Estimated by a model fitted to DFT

Pd migration by the interstitial mechanism in Cu2O in Pn-3m (cuprite, charge 0) was studied in ML-estimated r²SCAN, where its migration barrier equals 0.54 eV.
Within surrogate r²SCAN, As migration by the vacancy mechanism in Si in Fd-3m (diamond-cubic, on Si's site, paired with a vacancy of Si, charge +1) is found to have a migration barrier of 1.15 eV.
Ti interstitial migration in orthorhombic N2 O1 Si2 in Cmc2_1 (orthorhombic, 4+ charge state) was studied in estimated r²SCAN, where its migration barrier equals 1.18 eV.
Ru interstitial migration in Cd1 Te1 (neutral charge state) was studied in ML-predicted r²SCAN, where its migration barrier equals 0.78 eV.
Au interstitial migration in rhombohedral Al1 La1 O3 in R-3c (rhombohedral, 1- charge state) was studied in ML-predicted HSE06, where its migration barrier equals 1.14 eV.
Diffusion of Nb-site Sn via Nb vacancies in Nb was studied in ML-r²SCAN, where its migration barrier equals 1.09 eV.
Sb interstitial migration in monoclinic O2 Zr1 in P2_1/c (monoclinic, 3+ charge state) was studied in estimated r²SCAN, where its migration barrier equals 2.35 eV.
Within ML-predicted r²SCAN, diffusion of Si-site C via Si vacancies in cubic Ni1 Si2 in Fm-3m (fluorite-type) is found to have a migration barrier of 1.53 eV.
Within ML-estimated r²SCAN, Ar interstitial migration in tetragonal Hf1 O4 Si1 in I4_1/amd (zircon-type, neutral charge state) is found to have a migration barrier of 0.17 eV.
Pt interstitial migration in monoclinic Ga2 O3 in C2/m (β-phase, 1+ charge state) was studied in surrogate HSE06, where its migration barrier equals 0.62 eV.
Co migration by the interstitial mechanism in BN in P63/mmc (hexagonal, charge +1) was studied in ML-estimated r²SCAN, where its migration barrier equals 0.18 eV.
Within ML-r²SCAN, Bi interstitial migration in Ge (1+ charge state) is found to have a migration barrier of 1.21 eV.
Within ML-HSE06, diffusion of Ti-site Mo via Ti vacancies in tetragonal O2 Ti1 in P4_2/mnm (rutile, 2- charge state) is found to have a migration barrier of 2.34 eV.
Within surrogate r²SCAN, Mn interstitial migration in cubic C in Fd-3m (diamond-cubic, 3+ charge state) is found to have a migration barrier of 2.25 eV.
Within ML-predicted r²SCAN, diffusion of N-site Al via N vacancies in N1 Ti1 is found to have a migration barrier of 3.92 eV.
Co interstitial migration in Al1 N1 (2+ charge state) was studied in ML-HSE06, where its migration barrier equals 1.67 eV.
Diffusion of Ga-site Ta via Ga vacancies in Ga1 Sb1 (2- charge state) was studied in surrogate r²SCAN, where its migration barrier equals 1.8 eV.
Within ML-r²SCAN, Cu migration by the interstitial mechanism in HfZrO4 in Pc (ordered ferroelectric, charge -1) is found to have a migration barrier of 1.19 eV.
Within ML-estimated HSE06, C interstitial migration in Se1 Zn1 (1- charge state) is found to have a migration barrier of 0.97 eV.
Co interstitial migration in cubic C1 Si1 in F-43m (3C, neutral charge state) was studied in ML-predicted HSE06, where its migration barrier equals 1.75 eV.
N interstitial migration in cubic Ca1 F2 in Fm-3m (fluorite-type, 3- charge state) was studied in ML-estimated HSE06, where its migration barrier equals 1.4 eV.
Within estimated r²SCAN, Cr interstitial migration in cubic In2 O3 in Ia-3 (bixbyite, 4+ charge state) is found to have a migration barrier of 1.56 eV.
Within ML-estimated r²SCAN, diffusion of Ni-site Ga via Ni vacancies in orthorhombic Ni1 Si1 in Pnma (orthorhombic) is found to have a migration barrier of 2.45 eV.
Within estimated HSE06, Si migration by the interstitial mechanism in BAs in F-43m (zinc-blende, charge 0) is found to have a migration barrier of 1.24 eV.